Estimates from a network trained on simulations for real and hypothetical materials

ML-r²SCAN predicts that AgCuGeP₃SbSn₂ (#1) (at 300 K) has an isochoric heat capacity of 1.6 MJ/(m³ K). ML-r2SCAN+rVV10 predicts that Ba₄NiS₅ (#166) (at 300 K) has an isochoric heat capacity of 1.4 MJ/(m³ K).